# Surrogate-model predictions for known or invented materials

Q: What does ML-r2SCAN+rVV10 give for ML SnSe supported on HfSiS?
A: The ideal work of separation (unrelaxed) is 0.38 J m-2.

Q: What does ML-r²SCAN give for chalcopyrite SnMgP2 (remark: without LO-TO splitting)?
A: The highest Γ-point phonon frequency is 363 cm-1.

Task: estimate the ML-r2SCAN+rVV10 result for rhombohedral CaBa2SiTe2Se3 (R3).
Answer: electron effective mass 0.68 m0

Q: What does ML-HSE give for C on P's site in Ba3SnP3 (P21/c) (remark: further charges may be stable)?
A: The acceptor level (0/-) above Ev is 0.35 eV.

Task: estimate the ML-r2SCAN+rVV10 with HSE06 band edges result for a Ga(010) coating on HfSiO4(100).
Answer: Schottky barrier Φn 2.51 eV

Task: estimate the ML-HSE06 + SOC result for AlSb/GaAs0.3125Sb0.6875 on In0.875Al0.125As(001) (remark: this method failed a lab check).
Answer: valence band offset Ev(first layer) − Ev(second layer) -0.28 eV

Q: What does ML-r²SCAN give for orthorhombic Ba2Mo2P2PdO14 (Pnma)?
A: The high-frequency dielectric constant is 3.66.

Task: estimate the ML-r2SCAN+rVV10 result for a dilute Mn solute in C (P63/mmc).
Answer: heat of solution with respect to the pure elemental solute 5.04 eV

Q: What does ML-r2SCAN with HSE06 band edges give for a Nb3Pb/GaN(10-10) Schottky contact (remark: this method failed a lab check)?
A: The Schottky barrier Φn is 0.92 eV.

Task: estimate the ML-HSE result for the (001) monoclinic MgAsO surface (P21/c) (from the bulk band edges).
Answer: ionization energy 4.89 eV

Task: estimate the ML-r2SCAN+rVV10 result for triclinic C22H10Cl4N2 (P-1).
Answer: shear elastic modulus 5.6 GPa

Q: What does ML-r2SCAN+rVV10 on a learned potential's paths give for V_Rb migration in triclinic RbC6O3NH2F2 (P-1) (ion charge: 1, path: the easiest)?
A: The migration barrier Em is 0.58 eV.